Rough figures, taken from calculations and perturbed at random.

In the approximate r2SCAN description of the F–F complex (F_O–F_O) in wurtzite zinc oxide (P6_3mc, hexagonal), the lowest calculated energy vs. the NN pair (charge +2, separation 4.56 Å) is about -0.5 eV.
Approximate r2SCAN | the vacancy–F complex (V_Zr–F_O) in ordered Hf0.5Zr0.5O2 (Pc, monoclinic, long-range-ordered alloy) (remark: F_O–v_Zr can rearrange into a lower defect) | lowest calculated energy vs. the NN pair (charge -3, separation 3.69 Å) | 0.92 eV
Approximate r2SCAN | the P–N complex (P_Si–N_O) in zirconium silicate (I4_1/amd, tetragonal) | lowest calculated energy vs. the NN pair (charge 0, separation 4.36 Å) | 0.67 eV
For the Nb–F complex (Nb_Ti–F_O) in rutile titanium dioxide (P4_2/mnm, tetragonal) (remark: sensitive to the host's soft mode), the lowest calculated energy vs. the NN pair (charge +2, separation 4.57 Å) at the approximate r2SCAN level of theory is about -0.11 eV.
Checked the approximate r2SCAN lowest calculated energy vs. the NN pair (charge +1, separation 4.98 Å) for the Ga–F complex (Ga_In–F_O) in bixbyite indium oxide (Ia-3, cubic) and got 0.1 eV.
The value we adopt for the approximate r2SCAN lowest calculated energy vs. the NN pair (charge 0, separation 4.77 Å) of the vacancy–vacancy complex (V_S–V_S) in 2H-molybdenum disulfide is 0.12 eV.
What does approximate r2SCAN give for the lowest calculated energy vs. the NN pair (charge -1, separation 4.48 Å) of the Ti–N complex (Ti_Hf–N_O) in ordered Hf0.5Zr0.5O2 (Pc, monoclinic, long-range-ordered alloy)? about 0.51 eV.
